# Surrogate-model predictions for materials that may not exist

At the ML-r²SCAN with HSE06 band edges level, a Ta2C/Si (111) stack, with Ge segregation (remark: this method failed a lab check) shows a barrier height ΦBn of 0.40 eV.